Surrogate-model predictions

Formula & Theory & Remark & Work of separation [J/m²] \\
\hline
Ti(0001) on BeO(11−20) (wurtzite structure) & ML-r²SCAN+rVV10 & this method failed a lab check: a work of adhesion's change between two substrates & 1.9 \\
orthorhombic CaAg(111)/rhombohedral KBrO$_3$(11$\bar{2}$0) junction & ML-r²SCAN+rVV10 & this method failed a lab check: work of separation & 1.7 \\
Fd-3m LiGa(110) on Im-3m V(110) & ML-r²SCAN+rVV10 & - & 3.4 \\
cubic HfIr$_3$(111)/tetragonal SnO$_2$(101) junction & ML-r²SCAN+rVV10 & this method failed a lab check: work of separation & 3 \\
film of Y(0001) on TiSi-terminated Ti$_5$Si$_3$(0001) & ML-r²SCAN+rVV10 & this method has passed no lab check, and failed one on pairs that react & 2.9 \\
P63/mmc Co(10-11) on P4/nmm ZrSiSe(001) & ML-r²SCAN+rVV10 & - & 1.4 \\
Fm-3m NaF(100) on Pnma Ca3SiO(100) & ML-r²SCAN+rVV10 & - & 0.5 \\
Pnma PdSi(011) on Pnma Co2Si(101) & ML-r²SCAN+rVV10 & - & 3.6 \\